Estimates for ideal, clean interfaces

MgRh2O4(100) [Fd-3m] with a gallium oxide (100) [C2/m] overlayer | surrogate r2SCAN+rVV10 | work of separation 1.46 J/m²
lanthanum rhodate (100) [Pnma] with an yttrium hexaboride (110) [Pm-3m] overlayer | surrogate r2SCAN+rVV10 (remark: this method failed a lab check: work of separation) | work of separation 3.88 J/m²
P-3m1 Ni2In3(01-11) on Fm-3m MgO(100) | surrogate r2SCAN+rVV10 (remark: this method failed a lab check: work of separation) | work of separation 0.67 J/m²
lanthanum dihydride (111) [Fm-3m] with a Ta2AlC(0001) [P63/mmc] overlayer | surrogate r2SCAN+rVV10 | work of separation 2.48 J/m²
Ca4As2O(001) [I4/mmm] with a beryllium oxide (10-10) [P63mc] overlayer | surrogate r2SCAN+rVV10 | work of separation 1.33 J/m²
Pm-3m PdCu3(111) on P-6m2 MoP(0001) | surrogate r2SCAN+rVV10 | work of separation 4.02 J/m²
ScAlN2(010) [Pmc21] [wurtzite (10-10)] with a Cr3C(001) [Pnma] overlayer | surrogate r2SCAN+rVV10 (remark: this method failed a lab check: work of separation) | work of separation 3.76 J/m²
Ca3BiN(110) [Pm-3m] with a lithium zinc phosphide (110) [F-43m] overlayer | surrogate r2SCAN+rVV10 | work of separation 1.17 J/m²
Mg(0001) on BaF2(111) (fluorite structure) | surrogate r2SCAN+rVV10 (remark: this method failed a lab check: a work of adhesion's change between two substrates) | work of separation 0.38 J/m²
barium hydride chloride (001) [P4/nmm] with a Ti6O(10-10) [P-31c] overlayer | surrogate r2SCAN+rVV10 (remark: this method failed a lab check: work of separation) | work of separation 0.82 J/m²
Im-3m Ta(100) on F-43m LiAlGe(110) | surrogate r2SCAN+rVV10 (remark: this method failed a lab check: work of separation) | work of separation 3.01 J/m²
CaCd2Sb2(0001) [P-3m1] with a Co2MnSn(111) [Fm-3m] overlayer | surrogate r2SCAN+rVV10 (remark: this method failed a lab check: work of separation) | work of separation 2.09 J/m²
lanthanum dihydride (111) [Fm-3m] with an yttrium diboride (10-11) [P6/mmm] overlayer | surrogate r2SCAN+rVV10 | work of separation 1.57 J/m²
Fm-3m SrO(100) on Pm-3m Sr3BiN(110) | surrogate r2SCAN+rVV10 | work of separation 0.58 J/m²
Pm-3n W(111) on P63/mmc Sc2O2S(0001) | surrogate r2SCAN+rVV10 (remark: this method failed a lab check: work of separation) | work of separation 2.35 J/m²
LaMg3(111) [Fm-3m] with a PdCoO2(01-12) [R-3m] overlayer | surrogate r2SCAN+rVV10 | work of separation 3.06 J/m²
praseodymium oxyiodide (001) [P4/nmm] with a nickel(II) sulfide (11-20) [R3m] overlayer | surrogate r2SCAN+rVV10 (remark: this method failed a lab check: work of separation) | work of separation 0.3 J/m²
cobalt aluminide (110) on a niobium disilicide (11−21) (C40 type) substrate | surrogate r2SCAN+rVV10 (remark: this method has passed no lab check, and failed one on pairs that react) | work of separation 3.63 J/m²
Mo5Ge3(101) [I4/mcm] with a silver(111) [Fm-3m] overlayer | surrogate r2SCAN+rVV10 | work of separation 2.31 J/m²
pentavanadium trisilicide (110) [I4/mcm] with a TmIn3(110) [Pm-3m] overlayer | surrogate r2SCAN+rVV10 | work of separation 2.76 J/m²
Fm-3m RbBr(110) on Pnma LaFeO3(100) | surrogate r2SCAN+rVV10 | work of separation 0.42 J/m²
tungsten ditelluride (001) [Pmn21] with a LiTl(110) [Pm-3m] overlayer | surrogate r2SCAN+rVV10 | work of separation 0.62 J/m²
germanium dioxide (100) [P42/mnm] with a nickel nitride (10-11) [P6322] overlayer | surrogate r2SCAN+rVV10 (remark: this method failed a lab check: work of separation) | work of separation 1.77 J/m²
thulium oxysulfide (01-11) [P-3m1] with an iridium monosilicide (011) [Pnma] overlayer | surrogate r2SCAN+rVV10 (remark: this method failed a lab check: work of separation) | work of separation 1.54 J/m²